Estimated by a model fitted to DFT

When P-43m Cu3NbSe4(100) on I4/mmm Sr3Ti2O7(001) is calculated with ML-r2SCAN+rVV10, the work of separation per unit area is 0.9 J/m^2. When a film of rhombohedral NaYS₂ (0001) on orthorhombic CaSO₄ (100) is calculated with ML-r2SCAN+rVV10, the work of separation per unit area is 0.4 J/m^2. We ran ML-r2SCAN+rVV10 on a film of cubic LiZnN (110) on monoclinic BaBiO₃ (111) and found that its work of separation per unit area is 1.9 J/m^2. When a film of cubic HoRh (111) on tetragonal Ag₂BaGeS₄ (110) is calculated with ML-r2SCAN+rVV10 (remark: this method failed a lab check: work of separation), the work of separation per unit area is 2.4 J/m^2. We ran ML-r2SCAN+rVV10 on I-42d CuAlSe2(103) on I-42d AgGaS2(103) and found that its work of separation per unit area is 1.7 J/m^2. We ran ML-r2SCAN+rVV10 on a film of cubic Mo (110) on rhombohedral B₆As (10-11) (remark: this method failed a lab check: work of separation) and found that its work of separation per unit area is 4.2 J/m^2. When a film of orthorhombic ScSi (001) on cubic Ra (110) is calculated with ML-r2SCAN+rVV10, the work of separation per unit area is 1.2 J/m^2. When a film of orthorhombic Hf₃AlN (010) on monoclinic Sc₂Si₂O₇ (010) is calculated with ML-r2SCAN+rVV10 (remark: this method failed a lab check: work of separation), the work of separation per unit area is 2.1 J/m^2. When a film of cubic MgAu (110) on cubic CoSi₂ (110) is calculated with ML-r2SCAN+rVV10, the work of separation per unit area is 2.3 J/m^2. We ran ML-r2SCAN+rVV10 on a film of cubic ZrRh₃ (110) on orthorhombic Cu₃Ge (001) and found that its work of separation per unit area is 3.5 J/m^2. We ran ML-r2SCAN+rVV10 on a film of orthorhombic CuSbS₂ (100) on hexagonal CdSe (11-20) and found that its work of separation per unit area is 0.4 J/m^2. When a film of hexagonal ScB₂ (10-11) on cubic TmIn₃ (110) is calculated with ML-r2SCAN+rVV10, the work of separation per unit area is 2.2 J/m^2.